Estimates for ideal, clean interfaces

a film of PbBrF(001) on RbErS<sub>2</sub>(0001) was studied in surrogate r²SCAN+rVV10, where its work of separation equals 0.21 J/m².
Within surrogate r²SCAN+rVV10, a film of ScGe(001) on PdCoO<sub>2</sub>(0001) is found to have a work of separation of 4.37 J/m².
a film of hexagonal CdS(11-20) on In<sub>2</sub>Se<sub>3</sub>(10-10) was studied in surrogate r²SCAN+rVV10, where its work of separation equals 0.94 J/m².
Within surrogate r²SCAN+rVV10, a film of TaNi<sub>3</sub>(100) on PtSn<sub>2</sub>(111) is found to have a work of separation of 2.56 J/m².
Within surrogate r²SCAN+rVV10, a film of tetragonal MoO<sub>2</sub>(100) on SrTiO<sub>3</sub>(110) (remark: this method failed a lab check: work of separation) is found to have a work of separation of 1.35 J/m².
a film of NbB(010) on InSb(110) was studied in surrogate r²SCAN+rVV10 (remark: this method failed a lab check: work of separation), where its work of separation equals 2.63 J/m².
Within surrogate r²SCAN+rVV10, I-42d CuBSe2(110) on P-3m1 MgBe2N2(10-11) is found to have a work of separation of 0.44 J/m².
Fe(110)/diamond-type C(111) was studied in surrogate r²SCAN+rVV10 (remark: this method failed its lab check), where its work of separation equals 2.45 J/m².
a film of Au(100) on Na<sub>3</sub>As(10-10) was studied in surrogate r²SCAN+rVV10 (remark: this method failed a lab check: work of separation), where its work of separation equals 1.19 J/m².
Within surrogate r²SCAN+rVV10, a film of ScSe(100) on KNdS<sub>2</sub>(10-14) (remark: this method failed a lab check: work of separation) is found to have a work of separation of 0.52 J/m².
Cmcm CrB(010) on Amm2 BaTiO3(010) was studied in surrogate r²SCAN+rVV10 (remark: this method failed a lab check: work of separation), where its work of separation equals 1.57 J/m².
Mo(110)/Pt-terminated PtCoO<sub>2</sub>(0001) was studied in surrogate r²SCAN+rVV10 (remark: this method has passed no lab check, and failed one on pairs that react), where its work of separation equals 6.61 J/m².
Within surrogate r²SCAN+rVV10, a film of CaWO<sub>4</sub>(112) on Ca<sub>2</sub>V<sub>2</sub>O<sub>7</sub>(101) is found to have a work of separation of 0.86 J/m².
a film of SrNb<sub>4</sub>O<sub>6</sub>(001) on Ag<sub>2</sub>BaS<sub>2</sub>(10-11) was studied in surrogate r²SCAN+rVV10 (remark: this method failed a lab check: work of separation), where its work of separation equals 1.16 J/m².
Within surrogate r²SCAN+rVV10, a film of Sm<sub>2</sub>O<sub>2</sub>Se(01-11) on LiF(100) is found to have a work of separation of 0.49 J/m².
Within surrogate r²SCAN+rVV10, Cu(111) on Si-ended RuSi(111) (caesium chloride structure) (remark: this method has passed no lab check, and failed one on pairs that react) is found to have a work of separation of 3.16 J/m².
Within surrogate r²SCAN+rVV10, P4/mmm NbIr(100) on C2/m Sr2Ru3O10(10-1) is found to have a work of separation of 5.45 J/m².
Within surrogate r²SCAN+rVV10, a film of V<sub>2</sub>AlC(0001) on InTaO<sub>4</sub>(110) (remark: this method failed a lab check: work of separation) is found to have a work of separation of 2.74 J/m².
a film of Ti(0001) on Cu<sub>2</sub>CdGeTe<sub>4</sub>(001) was studied in surrogate r²SCAN+rVV10 (remark: this method failed a lab check: work of separation), where its work of separation equals 2.7 J/m².
Within surrogate r²SCAN+rVV10, R-3m PdCoO2(01-12) on Fm-3m Rh(110) is found to have a work of separation of 2.68 J/m².
Pm-3m TbMg(100) on P63/mmc PdTe(10-10) was studied in surrogate r²SCAN+rVV10, where its work of separation equals 2.96 J/m².
Within surrogate r²SCAN+rVV10, a film of CdSnAs<sub>2</sub>(110) on CuGaTe<sub>2</sub>(110) is found to have a work of separation of 1.14 J/m².
Within surrogate r²SCAN+rVV10, Pm-3m SrTl(100) on Cc Cu2SiS3(010) (remark: this method failed a lab check: work of separation) is found to have a work of separation of 1.77 J/m².
Within surrogate r²SCAN+rVV10, Al<sub>3</sub>Sc(111)/MgB<sub>2</sub>(10−11) (remark: this method has passed no lab check, and failed one on pairs that react) is found to have a work of separation of 2.5 J/m².
Within surrogate r²SCAN+rVV10, a film of Cs<sub>2</sub>TeBr<sub>6</sub>(111) on GeSe(100) is found to have a work of separation of 0.24 J/m².
a film of ZrB<sub>12</sub>(111) on TiRe(111) was studied in surrogate r²SCAN+rVV10, where its work of separation equals 6.29 J/m².
Within surrogate r²SCAN+rVV10, a film of hexagonal NbN(10-10) on PdCoO<sub>2</sub>(01-12) is found to have a work of separation of 2.62 J/m².
a film of PrMg<sub>2</sub>(100) on Cu<sub>2</sub>CdGeTe<sub>4</sub>(001) was studied in surrogate r²SCAN+rVV10 (remark: this method failed a lab check: work of separation), where its work of separation equals 2.2 J/m².
a film of La<sub>2</sub>Sn<sub>2</sub>O<sub>7</sub>(100) on NaLuS<sub>2</sub>(10-14) was studied in surrogate r²SCAN+rVV10, where its work of separation equals 1.2 J/m².
a film of Ti<sub>2</sub>O<sub>3</sub>(01-12) on GaP(110) was studied in surrogate r²SCAN+rVV10 (remark: this method failed a lab check: work of separation), where its work of separation equals 0.78 J/m².
a film of RhSi(100) on Ca<sub>4</sub>P<sub>2</sub>O(001) was studied in surrogate r²SCAN+rVV10 (remark: this method failed a lab check: work of separation), where its work of separation equals 2.07 J/m².
Fm-3m PbTe(110) on Pnma YF3(111) was studied in surrogate r²SCAN+rVV10, where its work of separation equals 0.54 J/m².